These notes report only estimates from a machine-learned model of what the named methods would give, not calculations or measurements. Some random noise has been added.

The defect binding energy (pair and separate parts all uncharged, positive means bound) obtained with surrogate HSE06 for an empty Hf lattice site as a nearest neighbour of one Sr atom in place of a host Hf atom in HfZrO4 (Pc) is about 0.5 eV.
We report the surrogate HSE06 neutral binding energy (referenced to the two isolated neutral defects, positive if pairing is favoured) for B on the Zn sublattice and an interstitial Zn atom in adjacent positions in the wurtzite ZnO lattice as about 1.0 eV.
If surrogate HSE06 is used for the nearest-neighbour pair of the Sn-on-Ga substitution and Na at a site normally held by Ga in GaAs, the resulting neutral complex binding energy is 1.58 eV.
The surrogate HSE06 result for the binding energy (drop in energy from two distant neutral defects to one neutral pair) of the nearest-neighbour pair of Cl occupying one S site and interstitial C in bulk 2H-MoS2 is -0.25 eV.
Question: For S substituting for O directly beside vanadium on the Y sublattice in bixbyite Y2O3, what is the neutral complex binding energy in surrogate HSE06? Answer: 0.6 eV.
For a single Te atom replacing O and substitutional Pt on the Ge site on neighbouring sites in rutile GeO2, we find the surrogate HSE06 pair binding energy (energy of the isolated neutral defects minus that of the neutral pair) to be 1.47 eV.
Density functional theory with surrogate HSE06 puts the pair stabilization energy (energy saved by combining two neutral defects into a neutral complex) for the nearest-neighbour pair of Br occupying one N site and one vanadium atom in place of a host Si atom in Si3N4 at 2.55 eV.
Turning to an extra N atom between lattice sites and the Ru_i defect on neighbouring sites in rutile GeO2 (remark: all defects neutral), the surrogate HSE06 pair binding energy amounts to 4.03 eV.
In surrogate HSE06, the neutral-state binding energy associated with a pair of adjacent defects in bulk 2H-MoS2 comprising Ni at a site normally held by Mo and a single Mn atom replacing Mo is 1.0 eV.
Evaluating the defect-pair binding energy for substitutional S on the F site in the first coordination shell of one Zr atom in place of a host Ca atom in CaF2 (Fm-3m) (remark: all defects neutral) with surrogate HSE06 gives 6.24 eV.
Note that the surrogate HSE06 binding energy (energy released when two neutral defects form a neutral pair) for bulk hexagonal BN containing the Pd_i defect and one Co atom in an interstitial position as nearest neighbours is 2.4 eV.
As for cuprite Cu2O containing Li at an interstitial site and Na substituting for Cu as nearest neighbours, the neutral-state binding energy with surrogate HSE06 comes out at 1.4 eV.
The table lists the surrogate HSE06 defect-pair binding energy (all species neutral, positive for attraction) for the first-neighbour pair formed by the Ba-on-La substitution and Si at a site normally held by O in La2O3 as 0.9 eV.
In this work, the pair dissociation energy (energy needed to split the neutral pair into isolated neutral defects) for a defect pair in WS2 (P63/mmc) with one Zn atom in an interstitial position next to Sb occupying one S site at the surrogate HSE06 level is about 1.0 eV.
